Estimates, from a fitted model

Columns: ML-estimated heat of formation [eV per atom]; ML-estimated nanoindentation hardness [GPa]
Cu3AuSe2: -0.16 1.15
CsCa2ReSe4S2: -1.21 1.96
Ru3Si2: -0.48 10.5
YNiGa3: -0.63 4.86
TiGeO4: -2.60 11.1
Ba2ErVBr4O16: -1.24 2.60
Zn2N6: 0.43 2.48
BiP: -0.02 1.14
Be2Sn3Se8: -0.56 2.21
CuPt3: -0.07 2.12
C2/m Eu2Si(NBr)2: -1.76 3.64
Ga3SiHg9I3O14: -1.17 2.52
Rb2LaS4: -1.57 1.62
PrSbF8: -3.12 2.08
Al4Zn3In2S12: -1.14 3.59
Ca2O16Ti7: -3.34 8.8